Output of a DFT surrogate for materials that may not exist:

| Compound | Symmetry | Case | Theory | Remark | Result |
|---|---|---|---|---|---|
| Mn2 Pd3 Ru4 Ti9 | No. 123 | - | ML-r²SCAN | - | predicted bandgap 0.00 eV |
| amorphous Nb42Fe39Bi19 oxide | - | - | ML-r²SCAN+rVV10 | a learned potential made the glass | Young modulus 72 GPa |
| Cd (101̄0)/monolayer BiOBr contact | - | - | ML-r²SCAN+rVV10 | - | unrelaxed work of adhesion 0.28 J/m² |
| copper cadmium germanium sulfide (Cu₂CdGeS₄) | No. 31 | antisite Cu on the Cd sublattice (CuCd), defect formation energy minimized over growth conditions | ML-r²SCAN with HSE06 band edges | further charges may be stable | defect formation energy at mid-gap 0.12 eV |
| Sr2Mg2SbPO | I4mm | Sb vacancy | ML-r²SCAN+rVV10 with HSE06 band edges | further charges may be stable | (+/0) level relative to the valence band maximum 1.50 eV |
| Mg3Cd2Si3Ge2As3P7 | C2 | Ge on Cd's site | ML-HSE06 | further charges may be stable | (+/0) level relative to the valence band maximum 1.21 eV |
| V2Ni | Fmmm | (010) surface | ML-r²SCAN | - | E_surf 2.67 J/m² |
| amorphous Si4Te75S21 | - | - | ML-r²SCAN+rVV10 | a learned potential made the glass | gravimetric density 5.04 g/cc |
| Bi2 In1 O5 | No. 113 | - | ML-r²SCAN | - | heat of formation -1.28 eV atom⁻¹ |
| F1 Nb1 Ta1 V3 Zr3 | No. 65 | (221) surface | ML-r²SCAN | - | E_surf 1.97 J/m² |
| ordered La₄Hf₁.₅Zr₁.₅O₁₂ | No. 160 | - | ML-G0W0 with spin-orbit coupling | - | predicted bandgap 5.86 eV |
| PbTiO₃/NaNbO₃ interface on a (001) BiGaO₃ substrate | - | - | an ML model of a dielectric-dependent hybrid + spin-orbit coupling | this method failed a lab check | valence-band offset (first layer minus the second layer) 1.31 eV |
| InAs₁₋ₓPₓ (x = 0.5)/AlSb interface on a (110) GaSb substrate | - | - | ML-HSE06 + spin-orbit coupling | this method failed a lab check | conduction-band offset (second layer minus the first layer) 1.28 eV |
| S5 Se5 Te2 W6 | No. 165 | - | ML-r²SCAN | - | r2SCAN electronic dielectric constant 11.8 |
| Nb (110)/monolayer α-In₂Se₃ (octahedral In down) contact | - | - | ML-r²SCAN+rVV10 with HSE06 band edges | this method failed a lab check | electron injection barrier 0.37 eV |
| Sr6Zn6HfS14 | I4/mcm | - | ML-HSE06 | - | predicted bandgap 2.83 eV |
| β-(AlₓGa₁₋ₓ)₂O₃ (x = 0.375)/β-(InₓGa₁₋ₓ)₂O₃ (x = 0.125) interface on a (001) β-Al₀.₇₅In₀.₅Ga₀.₇₅O₃ substrate | - | - | an ML model of a dielectric-dependent hybrid + spin-orbit coupling | this method failed a lab check | conduction-band offset (second layer minus the first layer) -0.71 eV |
| Ce1 Cu1 Rb1 Se3 | No. 63 | neutral Se vacancy (VSe), Se-rich conditions | ML-r²SCAN+rVV10 | - | formation energy E_f 2.94 eV |
| AlAs₁₋ₓPₓ (x = 0.25)/InₓGa₁₋ₓP (x = 0.25) interface on a (001) AlAs₀.₇₅P₀.₂₅ substrate | - | - | ML-HSE06 + spin-orbit coupling | this method failed a lab check | conduction-band offset (second layer minus the first layer) 0.28 eV |
| dicalcium ruthenate (Ca₂RuO₄) | No. 91 | (110) surface, from the bulk band edges | ML-HSE06 | - | ionisation energy 4.36 eV |
| β-Ga₂O₃ (001) with a Sc₅Si₃ overlayer | - | - | ML-r²SCAN with HSE06 band edges | this method failed a lab check | electron injection barrier -0.11 eV |
| Ga3 Ge10 Pb5 Sr4 Y2 | No. 123 | - | ML-r²SCAN | - | heat of formation -0.39 eV atom⁻¹ |
| C₂₀H₁₈O₈NiS₄ | No. 81 | - | ML-r²SCAN+rVV10 | - | predicted bandgap 1.41 eV |
| La2 Sc1 Y1 | No. 12 | - | ML-PBEsol | - | predicted bandgap 0.00 eV |